Machine-learning estimates, not calculations

Calculations on Li(110) on a Na2O(110) (antifluorite structure) substrate with estimated r²SCAN+rVV10 (remark: this method failed a lab check: a work of adhesion's change between two substrates) yield an interface separation energy of 1.04 J/m². With estimated r²SCAN+rVV10, we obtain for a rhombohedral Bi(01-15)/orthorhombic YCuS2(001) stack (remark: this method failed a lab check: work of separation) a work of separation per unit area of 0.37 J/m². With estimated r²SCAN+rVV10, we obtain for P6/mmm LaCu2(10-11) on P4/nmm TaMoN(001) a work of separation per unit area of 1.74 J/m². With estimated r²SCAN+rVV10, we obtain for Fm-3m Be2C(111) on I41/amd CaCrO4(110) a work of separation per unit area of 1.27 J/m². Calculations on Na(110) on Al2SiO5(101) (andalusite structure) with estimated r²SCAN+rVV10 (remark: this method failed a lab check: a work of adhesion's change between two substrates) yield an interface separation energy of 0.86 J/m². Calculations on a tetragonal InGaAs2(100) [zincblende (110)]/tetragonal BaMoO4(001) stack with estimated r²SCAN+rVV10 yield a work of separation per unit area of 0.49 J/m². Calculations on a monoclinic Ba2Bi2O5(10-1)/trigonal SrZn2As2(0001) stack with estimated r²SCAN+rVV10 yield a work of separation per unit area of 0.76 J/m². Calculations on a fcc Au(111)/tetragonal CsAgO(110) stack with estimated r²SCAN+rVV10 (remark: this method failed a lab check: work of separation) yield a work of separation per unit area of 0.65 J/m².